Estimates for ideal, clean interfaces

estimated r²SCAN+rVV10 predicts that MoB2(01−12) covered by Cu(001) (remark: this method has passed no lab check, and failed one on pairs that react) has an interfacial cleavage energy of 3.38 J m-2. estimated r²SCAN+rVV10 predicts that ZnTiO3(10−14) covered by Cu3Au(111) (remark: this method failed a lab check: a work of adhesion's change between two substrates) has an interfacial cleavage energy of 0.94 J m-2. estimated r²SCAN+rVV10 gives P63/mmc Nb2AlC(0001) on Fm-3m Li2Te(111) (remark: this method failed a lab check: work of separation) a work of separation (WoS) of 1.2 J m-2. estimated r²SCAN+rVV10 predicts that TaSi2(0001) [P6_422] grown on SrCaGe(001) [Pnma] (remark: this method failed a lab check: work of separation) has a work of separation (WoS) of 1.79 J m-2. estimated r²SCAN+rVV10 predicts that ZrTe3(001) [P2_1/m] grown on PdHg(110) [P4/mmm] has a work of separation (WoS) of 0.9 J m-2. estimated r²SCAN+rVV10 predicts that Fm-3m Pt(111) on Fm-3m Au(110) has a work of separation (WoS) of 2.9 J m-2. estimated r²SCAN+rVV10 gives YAg(110) [Pm-3m] grown on AlInAs2(112) [P-4m2] [zincblende (110)] (remark: this method failed a lab check: work of separation) a work of separation (WoS) of 1.78 J m-2. estimated r²SCAN+rVV10 gives LaCd(110) [Pm-3m] grown on Mn2Au(001) [I4/mmm] a work of separation (WoS) of 2.37 J m-2. estimated r²SCAN+rVV10 predicts that GeS(100) [Pnma] grown on P(010) [Cmce] has a work of separation (WoS) of 0.4 J m-2. estimated r²SCAN+rVV10 predicts that NbRh3(100) [Pm-3m] grown on TiB(001) [Pnma] has a work of separation (WoS) of 5.1 J m-2. estimated r²SCAN+rVV10 predicts that Ho2O2Se(01-11) [P-3m1] grown on KBrO3(11-20) [R3m] has a work of separation (WoS) of 0.71 J m-2. estimated r²SCAN+rVV10 gives Co2FeAl(111) [Fm-3m] grown on MgCu2(100) [Fd-3m] a work of separation (WoS) of 3.28 J m-2. estimated r²SCAN+rVV10 predicts that Ni(001) on Sr-ended SrZrO3(010) (orthorhombic perovskite structure) (remark: this method failed a lab check: a work of adhesion's change between two substrates) has an interfacial cleavage energy of 1.45 J m-2. estimated r²SCAN+rVV10 gives Ta(110) on ZnO(11−20) (wurtzite structure) (remark: this method failed a lab check: a work of adhesion's change between two substrates) an interfacial cleavage energy of 2.96 J m-2. estimated r²SCAN+rVV10 gives Ia-3 Lu2O3(110) on Ia-3 Dy2O3(110) a work of separation (WoS) of 2.88 J m-2. estimated r²SCAN+rVV10 gives Zn(0001) [P6_3/mmc] grown on NbN(100) [Fm-3m] a work of separation (WoS) of 1.25 J m-2. estimated r²SCAN+rVV10 gives C2/m Nb2Se(001) on P42/mnm IrO2(101) a work of separation (WoS) of 2.32 J m-2. estimated r²SCAN+rVV10 gives Sn(101) [I4_1/amd] grown on CuAu3(110) [Pm-3m] a work of separation (WoS) of 2.07 J m-2. estimated r²SCAN+rVV10 gives NdPt2(100) [Fd-3m] grown on BaSe(100) [Fm-3m] (remark: this method failed a lab check: work of separation) a work of separation (WoS) of 1.11 J m-2. estimated r²SCAN+rVV10 gives SnF4(001) [I4/mmm] grown on BaCl2(100) [Pnma] a work of separation (WoS) of 0.21 J m-2. estimated r²SCAN+rVV10 gives FePt(100) [P4/mmm] grown on CdBr2(0001) [P6_3mc] [4H polytype] (remark: this method failed a lab check: work of separation) a work of separation (WoS) of 0.5 J m-2. estimated r²SCAN+rVV10 gives P-6m2 WC(11-20) on P63/mmc NiSb(10-10) a work of separation (WoS) of 2.82 J m-2. estimated r²SCAN+rVV10 gives Co2Si(100) [Pnma] grown on NaYS2(10-14) [R-3m] (remark: this method failed a lab check: work of separation) a work of separation (WoS) of 1.71 J m-2. estimated r²SCAN+rVV10 gives Fm-3m BaO(100) on Pm-3m BaZrO3(100) a work of separation (WoS) of 1.09 J m-2.